Approximate values: calculated results with some random noise added.

Result for monolayer InSe stacked on monolayer PbBi2Te4 (remark: this method failed a lab check: barrier for holes), approximate r2SCAN+rVV10 with HSE06 band edges level, VBO (PbBi2Te4 − InSe): 0.94 eV.
Property: VBO (MoSeTe − SnO); system: monolayer SnO stacked on monolayer MoSeTe (remark: this method failed a lab check: barrier for holes); approximate r2SCAN+rVV10 with HSE06 band edges value: 1.09 eV.
The approximate r2SCAN+rVV10 with HSE06 band edges value of the VBO (PtSSe − InSe) for InSe on PtSSe (remark: this method failed a lab check: barrier for holes) is 0.23 eV.
Our approximate r2SCAN+rVV10 with HSE06 band edges estimate of the VBO (BiOBr − BiBrTe) for monolayer BiBrTe stacked on monolayer BiOBr (remark: this method failed a lab check: barrier for holes) is -2.00 eV.
For CdI2 on Cu2WS4 (remark: this method failed a lab check: barrier for holes), we find the approximate r2SCAN+rVV10 with HSE06 band edges VBO (Cu2WS4 − CdI2) to be 0.8 eV.
For GeSe on PbI2 (remark: this method failed a lab check: barrier for holes), the VBO (PbI2 − GeSe) at the approximate r2SCAN+rVV10 with HSE06 band edges level of theory is -1.95 eV.
The approximate r2SCAN+rVV10 with HSE06 band edges number for the VBO (SnS − PtSeS) of monolayer PtSeS stacked on monolayer SnS (remark: this method failed a lab check: barrier for holes) is about 0.86 eV.
For the VBO (SnS − Bi2Te2Se) for monolayer Bi2Te2Se stacked on monolayer SnS (remark: this method failed a lab check: barrier for holes), the approximate r2SCAN+rVV10 with HSE06 band edges value is 0.49 eV.
